Estimated by a model fitted to DFT

Task: estimate the ML-r2SCAN+rVV10 result for NbRu(111)/Co2MnSn(100).
Answer: work of interfacial separation 4.8 J m⁻²

Q: What does ML-r2SCAN+rVV10 give for Nb2Se3(10-1)/V3Si(100)?
A: The work of interfacial separation is 2 J m⁻².

Q: What does ML-r2SCAN+rVV10 give for I4/m Nb5Se4(100) on F-43m AlP(110) (remark: this method failed a lab check: work of separation)?
A: The work of interfacial separation is 0.4 J m⁻².

Q: What does ML-r2SCAN+rVV10 give for TiC(100)/BiTi8O7(010)?
A: The work of interfacial separation is 2.6 J m⁻².